formula & space group & theory & valence-band hole effective mass [mₑ] \\
\hline
K2Ba2AgGeSe4O3 & #2 & ML-r2SCAN+rVV10 & 2.08 \\
C12H17N3O3 & P-1 & ML-r2SCAN+rVV10 & 9.4 \\
Cs2CaAg2(ReCI)6·2H2O & #14 & ML-r2SCAN+rVV10 & 2.28 \\
Mg6As2PN & #225 & ML-DFT (r2SCAN) & 0.58 \\